Surrogate-model predictions

Crystal & Method & Work of separation [J/m²] \\
\hline
P63/mmc Ho(10-11) on Pnma MoGe2(001) & estimated r2SCAN+rVV10 & 3.6 \\